Machine-learning estimates, not calculations

According to ML-estimated r2SCAN, Ti migration by the vacancy mechanism in ZrO2 [P42/nmc] (tetragonal, on Zr's site, paired with a vacancy of Zr, charge -4) has a migration barrier of 2.92 eV.
According to estimated HSE06, Si_W-Mo_W in 2H-tungsten(IV) selenide [P6₃/mmc] (remark: shallow levels aren't counted) has a transition level below conduction band (0/-1) of 1.03 eV.
According to ML-estimated r2SCAN, Te migration by the interstitial mechanism in BAs [F-43m] (zinc-blende, charge -2) has a migration barrier of 1.87 eV.
At the ML-estimated HSE06 level, Niᵢ-Liᵢ in 4H-carborundum shows a binding energy (positive if they attract) (between neutral defects) of 1.31 eV.
At the ML-estimated HSE06 level, P_O-Lu_Hf in polar orthorhombic hafnium dioxide [Pca2₁] shows a binding energy (positive if they attract) (between neutral defects) of 2.45 eV.
At the ML-estimated HSE06 level, Be on W's site next to a vacancy of S in 2H-WS2 [P63/mmc] (remark: shallow levels aren't counted) shows a transition level above valence band (-2/-3) of 1.13 eV.
According to ML-estimated HSE06, Zn on In's site next to interstitial N in bixbyite In2O3 [Ia-3] has a binding energy (positive if they attract) (Zn_In(-1) + N_i(+1) → Zn_In–N_i(0)) of 1.13 eV.
At the estimated HSE06 level, As hopping between interstitial positions in fluorite-type calcium difluoride (1+ charge state) shows a migration barrier of 1.12 eV.
At the ML-HSE06 level, Fe on Al's site next to Na on Al's site in alpha-Al2O3 [R-3c] (remark: shallow levels aren't counted) shows a transition level below conduction band (0/-1) of 6.61 eV.
At the ML-HSE06 level, Mn on Si's site next to a vacancy of O in Si2N2O [Cmc21] shows a binding energy (positive if they attract) (between neutral defects) of 1.6 eV.
According to surrogate HSE06, Zn_Al-F_As in zinc-blende aluminium arsenide [F-43m] has a binding energy (positive if they attract) (F_As(0) + Zn_Al(-1) → F_As–Zn_Al(-1)) of 0.48 eV.
At the surrogate HSE06 level, Kᵢ-Zn_Al in 2H-aluminium nitride shows a binding energy (positive if they attract) (Zn_Al(-1) + K_i(+1) → Zn_Al–K_i(0)) of 0.86 eV.